According to ML-r2SCAN+rVV10, 1L-WSi$_2$N$_4$ on a Hf(0001) electrode has an ideal work of separation (unrelaxed) of 0.31 J/m2.
According to ML-r2SCAN+rVV10, 1L-BiOI on a NbS$_2$ electrode has an ideal work of separation (unrelaxed) of 0.25 J/m2.
At the ML-r2SCAN+rVV10 level, 1L-SnS$_2$ on a Rh(100) electrode shows an ideal work of separation (unrelaxed) of 5.81 J/m2.
According to ML-r2SCAN+rVV10, 1L-WSSe (Se side down) on an AuIn$_2$(111) electrode has an ideal work of separation (unrelaxed) of 0.39 J/m2.
According to ML-r2SCAN+rVV10, monolayer GaTe on Sn(100) has an ideal work of separation (unrelaxed) of 0.32 J/m2.
According to ML-r2SCAN+rVV10, 1L-InSe on a Cd(0001) electrode has an ideal work of separation (unrelaxed) of 0.37 J/m2.
According to ML-r2SCAN+rVV10, 1L-PdS$_2$ on a Ga(010) electrode has an ideal work of separation (unrelaxed) of 1.29 J/m2.
At the ML-r2SCAN+rVV10 level, 1L-HfSe$_2$ on a Pd(110) electrode shows an ideal work of separation (unrelaxed) of 1.41 J/m2.
At the ML-r2SCAN+rVV10 level, monolayer SnSe2 on Ta(110) shows an ideal work of separation (unrelaxed) of 6.90 J/m2.
At the ML-r2SCAN+rVV10 level, 1L-WSe$_2$ on a V(110) electrode shows an ideal work of separation (unrelaxed) of 1.48 J/m2.
At the ML-r2SCAN+rVV10 level, 1L-ZrS$_2$ on a Bi(01$\bar{1}$2) electrode shows an ideal work of separation (unrelaxed) of 0.38 J/m2.
According to ML-r2SCAN+rVV10, 1L-antimonene on a Mg(0001) electrode has an ideal work of separation (unrelaxed) of 0.48 J/m2.
According to ML-r2SCAN+rVV10, 1L-PbI$_2$ on a RuAl(110) electrode has an ideal work of separation (unrelaxed) of 1.23 J/m2.
At the ML-r2SCAN+rVV10 level, 1L-SnO on a graphite electrode shows an ideal work of separation (unrelaxed) of 0.22 J/m2.
At the ML-r2SCAN+rVV10 level, 1L-HfSe$_2$ on a Ti(11$\bar{2}$0) electrode shows an ideal work of separation (unrelaxed) of 2.80 J/m2.
According to ML-r2SCAN+rVV10, 1L-WSSe (Se side down) on a Rh(110) electrode has an ideal work of separation (unrelaxed) of 1.41 J/m2.
According to ML-r2SCAN+rVV10, 1L-WSe$_2$ on an In(101) electrode has an ideal work of separation (unrelaxed) of 0.39 J/m2.
According to ML-r2SCAN+rVV10, 1L-SnO on a Cu(100) electrode has an ideal work of separation (unrelaxed) of 1.24 J/m2.
According to ML-r2SCAN+rVV10, 1L-TiS$_3$ on a MoSi$_2$(110) electrode has an ideal work of separation (unrelaxed) of 1.65 J/m2.
According to ML-r2SCAN+rVV10, monolayer GeS on Rh(111) has an ideal work of separation (unrelaxed) of 2.50 J/m2.
According to ML-r2SCAN+rVV10, 1L-TiS$_3$ on a PdTe$_2$ electrode has an ideal work of separation (unrelaxed) of 0.32 J/m2.
At the ML-r2SCAN+rVV10 level, monolayer PdSe2 on ZrSiS shows an ideal work of separation (unrelaxed) of 0.28 J/m2.
According to ML-r2SCAN+rVV10, 1L-ZrS$_2$ on a Cr(110) electrode has an ideal work of separation (unrelaxed) of 2.90 J/m2.
According to ML-r2SCAN+rVV10, 1L-MoS$_2$ on a Zn(10$\bar{1}$0) electrode has an ideal work of separation (unrelaxed) of 0.43 J/m2.
According to ML-r2SCAN+rVV10, 1L-MoSSe (Se side down) on a Td-WTe$_2$ electrode has an ideal work of separation (unrelaxed) of 0.26 J/m2.
According to ML-r2SCAN+rVV10, 1L-PtTe$_2$ on a Sn(101) electrode has an ideal work of separation (unrelaxed) of 0.53 J/m2.
According to ML-r2SCAN+rVV10, 1L-BiOI on a HfTe$_2$ electrode has an ideal work of separation (unrelaxed) of 0.21 J/m2.
At the ML-r2SCAN+rVV10 level, 1L-SnS$_2$ on a Ti$_3$C$_2$Cl$_2$ electrode shows an ideal work of separation (unrelaxed) of 0.23 J/m2.
At the ML-r2SCAN+rVV10 level, monolayer WSSe (S side down) on graphite shows an ideal work of separation (unrelaxed) of 0.33 J/m2.
At the ML-r2SCAN+rVV10 level, 1L-SnO on a Sb(0001) electrode shows an ideal work of separation (unrelaxed) of 0.24 J/m2.
At the ML-r2SCAN+rVV10 level, 1L-h-BN on a Pt$_3$Sn(111) electrode shows an ideal work of separation (unrelaxed) of 0.42 J/m2.
At the ML-r2SCAN+rVV10 level, 1L-Sb$_2$Te$_3$ on a MoSi$_2$(110) electrode shows an ideal work of separation (unrelaxed) of 1.23 J/m2.